Estimates, from a fitted model

Table. ML-estimated θ_D [K].
ordered Si0.5Sn0.5O2 | 571
Y7AsI12 | 150
NdB2Os3 | 333
NdAl9Co2 | 484
Tb3Ta4SeBrO17 | 370
Er2Al2Ru [I4/mmm] | 283
Co3Sb10Br2O23 | 335
IrPt4 | 251
ZrRuSb | 277
TbFeMn0.08Al0.92 | 302
LaEu6Sn6 | 189
Li0.3TaTe1.2S0.8 | 176
Ti5ZnSn3 | 372
YAl4CuSn2 | 335
Hf0.83Zr0.17N0.97O0.01 | 447
TmBr3 | 139
Nb4Se0.6Mo1.4O | 338
Ni2PS | 387
SrLi2GeSe4 | 237
Al6Mo6C [Fd-3m] | 433
Sr3Nb2NiO9 | 471
Yb2Ru0.3Co0.7H6 | 347
Ba0.9Ca0.1Rh2P2 | 292
SrBi2S | 151
KHfPdSe3 [P2_1/m] | 176
Ni2ZrBeSb2 | 369
Pt6FeBi2 | 185
Y4Hf7Ge6 | 301
Sr4LaPt3O12 | 336
Mg0.93Sn0.07N0.97O0.01 | 672
Sr0.98Ba0.02Mn2Ge2 | 318
TaTi2Au2 | 266